a-Al₀.₈₆Ti₀.₀₉Si₀.₀₅O₁.₄₃N₀.₀₉ by ML-r²SCAN+rVV10 (remark: a learned potential made the glass) => E-modulus 160 GPa